Every entry in this file is a machine-learned estimate of what the listed functional would return, not a calculated or measured result. Some random noise has been added.

The ML-HSE06 prediction for the complex binding energy (neutral defects, energy released on pairing) of a Ti-vacancy complex (V_C–Ti_C) in diamond (C) is about 7.09 eV.
In ML-HSE06, the E_bind for neutral pair from neutral constituents (positive means attraction) associated with Ca on Ga's site next to F on P's site in zinc-blende GaP (F-43m) is 3.1 eV.
Checked the ML-HSE06 interstitial binding energy (relative to the existing neutral cluster and a distant neutral interstitial, positive if bound) for a single Mo interstitial added to the dopant-decorated vacancy Te2V in Ge (germanium) and got 2.1 eV.
Based on ML-r2SCAN, the relaxed work of separation (impurity left on the energetically preferred surface) for Cu(001) deposited over 7.6e14 atoms/cm² of Mg on TiC(110) (remark: not checked against measurements) is estimated at 1.9 J m-2.
In this work, the capture energy (drop in energy on adding one neutral interstitial to the neutral cluster) for the defect in silicon made by adding a single vanadium interstitial to a cluster of four Al substituted next to a vacancy at the ML-HSE06 level is 2.3 eV.
